Estimated by a model fitted to DFT

Calculations on P-3m1 Mg3Sb2(01-11) on Pbcm PbO(100) with estimated r2SCAN+rVV10 yield a work of separation per unit area of 0.27 J/m^2.

With estimated r2SCAN+rVV10, we obtain for the lanthanum scandate (100) (orthorhombic perovskite type)–magnesium(0001) interface (remark: this method failed a lab check: a work of adhesion's change between two substrates) an interface separation energy of 1.01 J/m^2.

With estimated r2SCAN+rVV10, we obtain for Nb5Ge3(110) on a lead telluride (110) substrate (remark: this method failed a lab check: work of separation) a work of separation per unit area of 1.96 J/m^2.

With estimated r2SCAN+rVV10, we obtain for lanthanum disilicate (001) on a silicon diselenide (110) substrate a work of separation per unit area of 0.31 J/m^2.